# ML estimates for possibly hypothetical materials

We ran ML-r2SCAN on Ni$_{11}$Zr$_{3}$Ca$_{4}$Ge$_{8}$Sb$_{12}$ in P4mm and found that its bulk modulus is 92 GPa.
When PdSe$_{2}$ in R$\bar{3}$m is calculated with ML-HSE06+D3 (remark: without LO-TO splitting), the highest zone-center phonon is 263 cm-1.
We ran ML-r2SCAN on CrInS$_{2}$ in P6$_{3}$/mmc and found that its formation energy is -0.79 eV/atom.
We ran ML-r²SCAN+rVV10 with HSE06 band edges on the 1L SnSe/Pt(111) interface (remark: this method failed a lab check) and found that its electron barrier is 0.87 eV.
We ran ML-r2SCAN on Zn$_{2}$Ca$_{3}$SrC$_{6}$O$_{18}$ in P321 and found that its static dielectric constant is 10.0.
We ran ML-r2SCAN on crystalline Mo3WC4 on amorphous HfSiO4 with 4.5 O/nm² between them (remark: a learned potential made the glass; this method failed a lab check) and found that its effective work function is 4.67 eV.
When Pt$_{3}$La$_{6}$Ge in P2$_{1}$/m is calculated with ML-r2SCAN, the shear modulus is 15.1 GPa.
We ran ML-r2SCAN on amorphous CoTaMo (atomic ratio Co:Ta:Mo = 62:35:3) (remark: a learned potential made the glass) and found that its density is 12.86 g/cm³.